Task: estimate the ML-r²SCAN+rVV10 with HSE06 band edges result for the copper(111)/lead fluoride (111) interface.
Answer: n-type Schottky barrier height 2.34 eV

Q: What does ML-r²SCAN+rVV10 with HSE06 band edges give for the cobalt aluminide (110)/Al-terminated lithium aluminate (101) interface?
A: The n-type Schottky barrier height is 2.99 eV.